Q: What does ML-r2SCAN+rVV10 give for amorphous Al2O3-In2O3-SnO2-Ga2O3 (molar ratio 26.8:21.3:42.5:9.4) (remark: a learned potential made the glass)?
A: The formation energy is -2.2 eV/atom.

Task: estimate the ML-RPBE result for the (0001) surface of SmNb4S8 (P63/mmc).
Answer: adsorption energy of O by RPBE 0.3 eV

Task: estimate the ML-r²SCAN result for amorphous Bi84Ti16 oxide (remark: a learned potential made the glass).
Answer: static dielectric constant 28

Q: What does ML-r2SCAN+rVV10 give for TlCeZnSe3 (Cmcm)?
A: The energy of formation is -1.3 eV/atom.

Task: estimate the ML-HSE06+SOC result for the MgSe/AlxGa1−xAs (x = 0.25) heterojunction, pseudomorphic on GaSb(001) (remark: this method failed a lab check).
Answer: electron barrier from the first layer into the second -0.8 eV

Task: estimate the ML-r²SCAN result for amorphous Ti39B33Ta19W9 (remark: a learned potential made the glass).
Answer: density 9.0 g/cm³

Q: What does ML-r²SCAN give for LaO6SbTi (P2/m) (remark: without LO-TO splitting)?
A: The top optical phonon is 735 cm-1.

Task: estimate the ML-r2SCAN+rVV10 with HSE06 band edges result for orthorhombic GdGaO3 (100) on a cubic ZrO2 (110) substrate (remark: 4f levels left out).
Answer: valence offset (film less substrate) -0.9 eV

Task: estimate the ML-r²SCAN result for MgN4Zr3 (R3m).
Answer: phonon-limited resistivity at 300 K 51 μΩ cm

Task: estimate the ML-r²SCAN result for the (001) face of Bi2Fe3LaO9 (C222) (from the bulk band edges).
Answer: ionization energy 4.8 eV

Task: estimate the ML-r2SCAN+rVV10, from the Fermi surface result for RhV6W (Cmmm).
Answer: mean plasma frequency 5.1 eV

Task: estimate the ML-r2SCAN+rVV10 with HSE06 band edges result for a cubic ZrRh3 (111) contact to rhombohedral Sr3P2O8 (0001) (remark: this method failed a lab check).
Answer: electron barrier 3.3 eV

Task: estimate the ML-HSE06+SOC result for the Si1−xGex (x = 0.78125)/ZnSe heterojunction, pseudomorphic on ZnSe(001) (remark: this method failed a lab check).
Answer: hole barrier from the first layer into the second 1.4 eV

Q: What does ML-r²SCAN give for amorphous SiO2/HfO2 with an oxide layer of 75% Dy and 25% In (remark: a learned potential made the glass; this method failed a lab check; the HfO2 is largely crystalline)?
A: The threshold shift is -0.32 V.

Q: What does ML-r²SCAN give for Au5Ga3La2Mg2Sn (Cm)?
A: The estimated band gap is 0.0 eV.

Task: estimate the ML-r²SCAN result for Ac3GaO6 (Cmc21).
Answer: electronic permittivity by r2SCAN 3.9

Q: What does ML-r²SCAN give for AsFSrZn (P4/nmm) (remark: without LO-TO splitting)?
A: The top optical phonon is 291 cm-1.

Q: What does ML-r2SCAN+rVV10 give for P3221 SiO2(10-10) on Fddd TiSi2(010) (remark: this method failed a lab check)?
A: The work of separation is 2.7 J/m².

Q: What does ML-r²SCAN give for PrB2O4Cl (P-1) (remark: 4f levels left out)?
A: The estimated band gap is 5.6 eV.

Task: estimate the ML-r2SCAN+rVV10 result for Li2O3Sn (C2/c).
Answer: bulk modulus 106 GPa

Q: What does ML-r2SCAN+rVV10 give for Ge3H12N12O7Se2 (P-1)?
A: The hole mass is 8 m_e.

Task: estimate the ML-r²SCAN result for silver containing dissolved gallium at 900 kelvin.
Answer: free energy of segregation to grain boundaries -0.2 eV

Task: estimate the ML-r2SCAN+rVV10 result for amorphous Ge26Sb45S29 (remark: a learned potential made the glass).
Answer: Young's modulus 33 GPa

Q: What does ML-HSE06 give for CdMoTe2 (R-3c)?
A: The estimated band gap is 0.2 eV.